Nd3VO7 in C2/m was studied in ML-r²SCAN (remark: 4f moments left out), where its magnetic moment equals 0.00 μB/atom.
Within ML-r²SCAN, GeO3Ru in Pmn21, orthorhombic is found to have a magnetic moment of 0.00 μB/atom.
Within ML-r²SCAN+rVV10, As2Sn4Te7 in R-3m, rhombohedral is found to have a magnetic moment of 0.00 μB/atom.
Within ML-r²SCAN, Sr7Y2 in P321, trigonal is found to have a magnetic moment of 0.01 μB/atom.
Within ML-r²SCAN, Sc8C4N in C2/m is found to have a magnetic moment of 0.07 μB/atom.
BeFe5Nb12Ni3Ti3 in R3m, rhombohedral was studied in ML-r²SCAN, where its magnetic moment equals 0.00 μB/atom.
Mn2SiN3 in P4mm was studied in ML-r²SCAN, where its magnetic moment equals 0.00 μB/atom.
Within ML-r²SCAN+U, MgMn2O8P2 in P-1, triclinic is found to have a magnetic moment of 0.00 μB/atom.
Within ML-r²SCAN, Gd4Ge3O13Sr in R3, rhombohedral is found to have a magnetic moment of 0.00 μB/atom.
Within ML-r²SCAN, ZrSc12CuIr10Rh2 in Cmc21 is found to have a magnetic moment of 0.00 μB/atom.
Within ML-r²SCAN, Mo3P2 in C2/m is found to have a magnetic moment of 0.00 μB/atom.
K2Rb2PaTl2F10 in P21/c was studied in ML-r²SCAN, where its magnetic moment equals 0.08 μB/atom.
Ba2BiS8Sb3 in Iba2, orthorhombic was studied in ML-r²SCAN+rVV10, where its magnetic moment equals 0.00 μB/atom.
Within ML-r²SCAN, As2Ga3GeRh6 in Pmn21, orthorhombic is found to have a magnetic moment of 0.00 μB/atom.
Fe2La2Mn3Tc3Th2 in Pmmm, orthorhombic was studied in ML-r²SCAN, where its magnetic moment equals 0.00 μB/atom.
Cu4GaLaNi6 in P6/mmm, hexagonal was studied in ML-GGA-PBEsol, where its magnetic moment equals 0.00 μB/atom.
Within ML-r²SCAN+rVV10, Ba8Ag2P in I4/mmm is found to have a magnetic moment of 0.07 μB/atom.
K2RuNbS6 in Fm-3m was studied in ML-HSE, where its magnetic moment equals 0.00 μB/atom.
Within ML-r²SCAN+U, Br6CeCsK2 in P21/c, monoclinic is found to have a magnetic moment of 0.11 μB/atom.
AgS2Sr in P4/mmm, tetragonal was studied in ML-r²SCAN, where its magnetic moment equals 0.00 μB/atom.
Co5Zn in P-62m, hexagonal was studied in ML-r²SCAN, where its magnetic moment equals 1.44 μB/atom.
Within ML-r²SCAN, AlBa2Pt in R3m, rhombohedral is found to have a magnetic moment of 0.06 μB/atom.
SbTa2 in P4/nmm, tetragonal was studied in ML-r²SCAN, where its magnetic moment equals 0.00 μB/atom.
Within ML-rev-vdW-DF2, KMoN2 in P4/nmm, tetragonal is found to have a magnetic moment of 0.00 μB/atom.